Machine-learning estimates, not calculations

- tetragonal CoSn$_2$(100) on top of cubic Al(100): ML-predicted r²SCAN+rVV10 work of separation 1.44 J/m²
- cubic AuZn(100) on top of cubic LaNi$_2$(100): ML-predicted r²SCAN+rVV10 work of separation 3.05 J/m²
- Pb(001) deposited on antifluorite-structured Na$_2$O(110): ML-predicted r²SCAN+rVV10 (remark: this method failed a lab check: a work of adhesion's change between two substrates) work of separation 0.66 J/m²
- tetragonal BaHCl(001) on top of cubic YNiSb(110): ML-predicted r²SCAN+rVV10 work of separation 0.56 J/m²
- hexagonal Ta$_2$GaC(0001) on top of trigonal Si$_3$N$_4$(10$\bar{1}$0): ML-predicted r²SCAN+rVV10 (remark: this method failed a lab check: work of separation) work of separation 3.56 J/m²
- cubic Ti$_3$InN(110) on top of tetragonal Sn(100): ML-predicted r²SCAN+rVV10 work of separation 3.07 J/m²
- cubic Rh$_2$P(110) on top of monoclinic Cu$_2$GeSe$_3$(010): ML-predicted r²SCAN+rVV10 (remark: this method failed a lab check: work of separation) work of separation 1.91 J/m²
- cubic ScSb(100) on top of tetragonal CaZnF$_4$(001): ML-predicted r²SCAN+rVV10 (remark: this method failed a lab check: work of separation) work of separation 0.67 J/m²
- trigonal ZrTe$_2$(0001) on top of tetragonal NbTe$_4$(100): ML-predicted r²SCAN+rVV10 work of separation 0.29 J/m²
- tetragonal NbGa$_3$(112) on top of tetragonal TaP(001): ML-predicted r²SCAN+rVV10 work of separation 4.41 J/m²
- cubic Na(110) on top of orthorhombic LaLuO$_3$(100): ML-predicted r²SCAN+rVV10 (remark: this method failed a lab check: work of separation) work of separation 0.72 J/m²
- tetragonal V$_3$S(110) on top of tetragonal TaP(001): ML-predicted r²SCAN+rVV10 work of separation 4.03 J/m²
- cubic Al(110) on top of W(100) [Pm$\bar{3}$n]: ML-predicted r²SCAN+rVV10 work of separation 4.66 J/m²
- orthorhombic TiB(001) on top of hexagonal Mo$_2$GaC(0001): ML-predicted r²SCAN+rVV10 work of separation 5.27 J/m²
- orthorhombic VB(010) on top of hexagonal Cd(10$\bar{1}$1): ML-predicted r²SCAN+rVV10 work of separation 3.01 J/m²
- cubic YPt$_3$(110) on top of cubic MgAl$_2$O$_4$(100): ML-predicted r²SCAN+rVV10 (remark: this method failed a lab check: work of separation) work of separation 2.3 J/m²
- Fd-3m LuRh2(110) on I-42d CuBSe2(101): ML-predicted r²SCAN+rVV10 (remark: this method failed a lab check: work of separation) work of separation 2.37 J/m²
- Fm-3m Ca(110) on Pnnm RuSb2(101): ML-predicted r²SCAN+rVV10 (remark: this method failed a lab check: work of separation) work of separation 2.11 J/m²
- P6/mmm LaCu2(10-11) on I4/m Ga2Te5(100): ML-predicted r²SCAN+rVV10 (remark: this method failed a lab check: work of separation) work of separation 1.73 J/m²
- orthorhombic KO(111) on top of rhombohedral Ga$_2$O$_3$(01$\bar{1}$2): ML-predicted r²SCAN+rVV10 work of separation 0.57 J/m²
- cubic YAg(100) on top of tetragonal YSi$_2$(001): ML-predicted r²SCAN+rVV10 work of separation 2.81 J/m²
- cubic HfC(100) on top of cubic ThTe(111): ML-predicted r²SCAN+rVV10 work of separation 1.79 J/m²
- Pb(111) deposited on rock salt-structured NaF(110): ML-predicted r²SCAN+rVV10 (remark: this method failed a lab check: a work of adhesion's change between two substrates) work of separation 0.33 J/m²
- cubic V(110) on top of tetragonal Zr$_2$Si(211): ML-predicted r²SCAN+rVV10 work of separation 3.97 J/m²
- trigonal Ge$_3$N$_4$(10$\bar{1}$0) on top of hexagonal Ba$_4$Ta$_2$O$_9$(10$\bar{1}$0): ML-predicted r²SCAN+rVV10 work of separation 1.12 J/m²
- Cu(001) deposited on TiO2-terminated cubic perovskite-structured SrTiO$_3$(001): ML-predicted r²SCAN+rVV10 (remark: this method failed a lab check: a work of adhesion's change between two substrates) work of separation 1.23 J/m²
- tetragonal Pt$_2$Si(101) on top of hexagonal In$_2$Se$_3$(10$\bar{1}$0): ML-predicted r²SCAN+rVV10 (remark: this method failed a lab check: work of separation) work of separation 1.31 J/m²
- Rh(001) deposited on FeB-structured HfSi(210): ML-predicted r²SCAN+rVV10 (remark: this method has passed no lab check, and failed one on pairs that react) work of separation 5.29 J/m²
- cubic Au(100) on top of cubic K$_2$Se(110): ML-predicted r²SCAN+rVV10 (remark: this method failed a lab check: work of separation) work of separation 0.9 J/m²
- hexagonal TaSi$_2$(0001) on top of tetragonal Co$_2$B(101): ML-predicted r²SCAN+rVV10 work of separation 4.38 J/m²
- cubic ThTe(111) on top of hexagonal Pd$_2$Si(11$\bar{2}$1): ML-predicted r²SCAN+rVV10 work of separation 2.62 J/m²
- tetragonal Pt$_2$Si(112) on top of hexagonal LiO(10$\bar{1}$0): ML-predicted r²SCAN+rVV10 (remark: this method failed a lab check: work of separation) work of separation 0.66 J/m²